Q: What does ML-DFT-r2SCAN give for the (110) surface of Mg-Ba compound MgBa$_{2}$ in I4/mmm, tetragonal?
A: The electron work function is 2.49 eV.

Task: estimate the ML model of a dielectric-dependent hybrid with spin–orbit coupling result for BaTiO3/NaSbO3 on GdScO3(001) (remark: this method failed a lab check).
Answer: E$_{v}$(BaTiO$_{3}$) - E$_{v}$(NaSbO$_{3}$) 0.93 eV

Q: What does ML-r2SCAN with HSE06 band edges give for the Au/GaN (000-1) metal-semiconductor junction (remark: this method failed a lab check)?
A: The n-type SBH is 2.06 eV.

Q: What does ML-DFT-r2SCAN give for the silver indium aluminum selenide AgInAl$_{4}$Se$_{8}$ in F-43m, cubic (temperature: 300)?
A: The isotropic average of the lattice thermal conductivity tensor at 300 K without isotopic disorder (phonon Boltzmann equation, r2SCAN meta-GGA) is 2.26 W/(m·K).

Task: estimate the ML-r2SCAN+rVV10 result for CuAu (101) on Ti-terminated CaTiO$_{3}$ (010) (remark: this method failed a lab check).
Answer: ideal work of separation 0.99 J m⁻²

Task: estimate the ML-r2SCAN+rVV10 result for two-layer AgTi$_{2}$O$_{4}$(OH) (remark: this method failed a lab check).
Answer: W$_{sep}$ 0.544 J m⁻²

Task: estimate the ML-DFT-r2SCAN result for the Zn-Rh-Sn compound ZnRhSn in P4/nmm, tetragonal.
Answer: ħω_p 5.57 eV

Q: What does an ML model of the study of a defect (r2SCAN, against HSE06's band edges) give for Mn on Zn's site in SrZnAs2O7 in P21/c (remark: further charges may be stable)?
A: The E$_{f}$(defect) at E$_{F}$ = (E$_{V}$ + E$_{C}$)/2 for the most favorable chemical potentials is -0.13 eV.

Task: estimate the ML-DFT-r2SCAN result for the lanthanum magnesium indium sulfide La$_{3}$MgInS$_{7}$ in P6$_{3}$, hexagonal.
Answer: electron effective mass m* 1.87 mₑ

Task: estimate the ML-DFT-r2SCAN result for the (10-17) UNBr surface in R-3m, rhombohedral.
Answer: γ$_{surf}$ 0.42 J m⁻²

Q: What does ML-DFT-r2SCAN give for the calcium magnesium lead oxide CaMgPb$_{2}$O$_{6}$ in Fddd, orthorhombic?
A: The electron effective mass m* is 0.32 mₑ.

Q: What does ML-DFT-r2SCAN give for non-crystalline Si$_{0.78}$Mg$_{0.22}$ON$_{0.52}$ (remark: a learned potential made the glass)?
A: The E$_{form}$ is -2.21 eV per atom.

Q: What does ML-GW (G₀W₀@HSE06) give for SnMo3Co4Zr4 in I-42m?
A: The estimated band gap is 0.26 eV.

Task: estimate the ML-DFT-r2SCAN result for the (011) surface of tin titanium oxide SnTiO$_{4}$ in P2$_{1}$/c, monoclinic.
Answer: γ$_{surf}$ 1.13 J m⁻²

Task: estimate the ML-DFT-r2SCAN result for a-W$_{53}$Y$_{21}$Zr$_{15}$Al$_{11}$ (remark: a learned potential made the glass).
Answer: E$_{form}$ 0.27 eV per atom

Task: estimate the ML-r2SCAN+U+rVV10 result for the tantalum molybdenum oxide TaMoO$_{2}$ in P2/c, monoclinic.
Answer: average linear thermal expansion coefficient at 300 K 4.8 10⁻⁶/K

Q: What does ML-DFT-r2SCAN give for amorphous Si56K44 oxide (remark: a learned potential made the glass)?
A: The dielectric constant κ (static) is 6.12.

Q: What does ML-r2SCAN+rVV10 give for Li(110) on MoSi2(110) (molybdenum disilicide structure) (remark: this method failed a lab check)?
A: The ideal work of separation is 2.09 J m⁻².

Task: estimate the ML-DFT-r2SCAN result for Sc6Rh5In in Immm.
Answer: estimated band gap 0.00 eV

Task: estimate the ML-r2SCAN with HSE06 band edges result for the CrPt$_{3}$/6H-SiC (0001) metal-semiconductor junction (remark: this method failed a lab check).
Answer: n-type SBH 1.75 eV

Q: What does ML-r2SCAN+rVV10 give for two-layer MnBi$_{2}$Se$_{4}$ (remark: this method failed a lab check)?
A: The W$_{sep}$ is 0.296 J m⁻².

Task: estimate the ML-r2SCAN+D3 result for non-crystalline S$_{54}$Te$_{20}$Ga$_{16}$As$_{10}$ (remark: a learned potential made the glass).
Answer: E$_{form}$ -0.24 eV per atom

Task: estimate the ML-DFT-r2SCAN result for La$_{2}$CuPN in P2$_{1}$/m, monoclinic.
Answer: estimated band gap 0.00 eV

Task: estimate the ML-r2SCAN with HSE06 band edges result for the nitrogen self-interstitial (N$_\text{i}$) in magnesium titanium nitride MgTiN$_{2}$ in I4$_{1}$/amd, tetragonal (remark: further charges may be stable).
Answer: E(+1/0) - E$_{VBM}$ 0.58 eV

Task: estimate the ML-DFT-r2SCAN result for the ZrMo$_{2}$/ZnO (10-10) metal-semiconductor junction.
Answer: interface energy -1.73 J m⁻²

Task: estimate the ML-DFT-r2SCAN result for the (10-12) SrZrGe$_{3}$O$_{9}$ surface in P-6c2, hexagonal.
Answer: γ$_{surf}$ 1.21 J m⁻²

Task: estimate the ML-DFT-r2SCAN result for the indium scandium nitride InSc$_{5}$N$_{6}$ in C2/m, monoclinic (absolute temperature 300 K).
Answer: phonon thermal conductivity of the isotopically pure crystal 11.9 W/(m·K)

Task: estimate the ML-r2SCAN+rVV10 with HSE06 band edges result for PbFCl-type BaHBr (001) deposited on γ-Bi$_{2}$MoO$_{6}$ (100).
Answer: E$_{v}$(BaHBr) - E$_{v}$(Bi$_{2}$MoO$_{6}$) 1.33 eV

Task: estimate the ML-DFT-r2SCAN result for a-Cr$_{56}$Zn$_{44}$ (remark: a learned potential made the glass).
Answer: density ρ 6.94 g cm⁻³

Task: estimate the ML model of a dielectric-dependent hybrid with spin–orbit coupling result for the interface of PbHf$_{0.25}$Sn$_{0.75}$O$_{3}$ with LaScO$_{3}$ on CaSnO$_{3}$(001) (remark: this method failed a lab check).
Answer: E$_{v}$(PbHf$_{0.25}$Sn$_{0.75}$O$_{3}$) - E$_{v}$(LaScO$_{3}$) 0.59 eV

Q: What does ML-DFT-r2SCAN give for Li-doped Cu at 450 K?
A: The Gibbs free energy of grain boundary segregation is -0.26 eV.

Task: estimate the ML-DD-RSH-CAM result for Sm on Cd's site in AgCd2AlS4 in I-42m (remark: further charges may be stable; 4f levels left out).
Answer: E(+1/0) - E$_{VBM}$ 3.02 eV